Estimates, from a fitted model

# ML-estimated band gap [electron volts]; ML-estimated Debye temperature Θ_D [K]; ML-estimated highest phonon frequency [cm⁻¹]; ML-estimated thermal conductivity [W/(cm K)]
GaP$_{0.897}$Sb$_{0.103}$ = 1.94 412 380 0.225
Sr$_{0.1}$Pr$_{1.9}$SO$_{2}$ = 4.22 369 440 0.0439
Sr$_{1.5}$Ba$_{0.5}$ZnGe$_{2}$O$_{7}$ [P$\bar{4}$2$_{1}$m, #113] = 4.82 383 860 0.0184
InSnAsS = 0.60 201 270 0.0320
CsIn3O5 [Pnma] = 2.89 312 660 0.0352
Br6K2O20SiTi = 3.47 278 960 0.0121
Cs$_{0.8}$K$_{0.2}$YTe$_{3}$O$_{8}$ = 3.49 241 790 0.0107
Cs$_{2}$Ge$_{2}$PdSe$_{6}$ = 1.58 139 340 0.0069
W$_{3}$Mo$_{6}$InTlS$_{20}$ = 1.20 260 500 0.061
K$_{2}$Cd$_{3}$Se$_{4}$O$_{12}$ = 4.72 257 810 0.0136
InCd$_{2}$YS$_{5}$ = 2.46 242 350 0.0169
ZnGa$_{2}$S$_{2.5}$Se$_{1.5}$ = 3.06 294 360 0.0334
In$_{2}$Ca$_{3}$P$_{4}$ = 1.48 322 330 0.0259
V2GeTe4 = 0.06 209 260 0.0138
CdYAg$_{0.89}$Cu$_{0.11}$Se$_{3}$ [Cmcm, #63] = 1.81 199 210 0.0079
BBr7PdRb2 = 1.97 112 630 0.0058
Rh$_{4}$EuK$_{2}$Se$_{8}$ = 0.46 194 250 0.0136
DyTlSe$_{0.22}$S$_{1.78}$ = 1.91 200 270 0.0097
In1.29Ru0.71O3 = 1.05 412 690 0.060
Fe$_{0.17}$ZrSe$_{1.94}$S$_{0.06}$ = 0.40 237 280 0.0180
Sb$_{0.15}$P$_{0.85}$S$_{2}$ = 2.62 198 640 0.0187
PrGa0.9In2.1S6 = 1.90 262 380 0.0083
Sn$_{0.9}$Ge$_{0.1}$Se = 0.84 190 190 0.0090
Rb4Ba3TiGe2Se11 = 1.83 167 330 0.0051